Estimates, from a fitted model

For each compound: ML-estimated volume per atom [Å^3]; ML-estimated bulk modulus [gigapascals]
Al3SbO7: 9.79 209
ErTl$_{0.03}$Ag$_{0.97}$W$_{2}$O$_{8}$: 12.79 123
Si$_{7}$Co$_{12}$Mg$_{2}$: 11.80 181
Rb3Cu3Cl7.66I0.34OH: 24.5 17.5
Al$_{2}$BiSb: 29.9 54
Sr$_{3}$Cu$_{2}$Sc$_{2}$O$_{5}$Te$_{2}$: 17.18 84
Y$_{2}$Sn: 28.2 63
LaGe$_{3}$: 21.6 67
La$_{7}$Cu$_{2}$Pd: 30.0 37.6
RbAgS: 27.3 25.9
Nb$_{4}$Pd$_{3}$S$_{16}$: 19.32 43.1
H$_{7}$WS$_{4}$NO$_{7}$: 12.17 17.5
NaSrYTe3: 32.5 31.8
PbTeWO5F2: 14.78 43.7
Ca$_{3}$Cu$_{3}$Mo$_{2}$O$_{12}$: 12.96 92
LuCu$_{8}$Si$_{4}$: 13.24 136
CaTa2H8O10 (P-1): 9.42 61
CoS$_{0.9}$Mo$_{0.1}$O$_{4}$ (Cmcm): 11.61 71
CsFePSe3F3: 24.0 18.0
ordered Na$_{0.5}$Li$_{0.5}$PS$_{3}$: 22.1 20.1
K$_{3}$Y$_{6}$IO$_{10}$: 17.38 86
ErBa2O2 (I4/mmm): 25.7 53
RbTaH$_{2}$O$_{4}$ (Pnma): 13.44 38.5
C10S14Li4NiO10: 19.76 11.8